Estimates, from a fitted model

ML-estimated band gap [eV]:
Cs2LiVCl6 (cesium lithium vanadium chloride) = 2.7
KMgAs0.91V0.09O4 = 4.6
Al0.47Zn0.53Sb0.45Te0.55 = 1.9
Ag2BaGe2S6 = 2.6
I2NaO8V = 2.5
K7Fe4S8 (potassium iron sulfide) = 1.6
chlorine(IV) oxide (ClO2) (Fm-3m) = 4.1
WI0.04Cl3.96O = 2.4
K2PtO2 (potassium platinum oxide) = 2.1
YbS14 (ytterbium sulfide) (R-3m) = 2.0
BaPrFe0.97Al0.03CuO5.15 = 1.5
Na2Sn2Cd0.3Hg2.7S8 = 2.4
CsLi0.1Te1.9O6 = 1.5
Sr2Te3H2S3 = 1.6
O6PtV2 = 1.2
SrCr2S4 (strontium chromium sulfide) = 1.4
Pd0.99Rh0.01Se2 (palladium rhodium selenide) = 0.58
Cu7IS5Te = 1.4
Fe2.64Eu0.36O4 (iron europium oxide) (Fd-3m) = 1.4
BaZn2N2 = 1.4
Re0.96Ti0.04Cl4 (rhenium titanium chloride) = 1.3
samarium oxymolybdate (Sm2MoO6) = 3.3
SiRu2O6 = 0.58
Cd2NiSe3 (cadmium nickel selenide) = 1.1
As2BiLuO8 = 3.7
Sr2Ni0.9Mg0.1WO6 = 3.2
O5Rb4W = 3.9
Nd0.96Ba0.04Co3V4O12 = 0.63
Tb4Pb3O12 (terbium lead oxide) (I-43d) = 2.5
K2In3LiSe6 (potassium indium lithium selenide) = 2.4
AgHgAs0.86Sb0.14S3 = 1.9
LiCd4P3 (lithium cadmium phosphide) = 1.0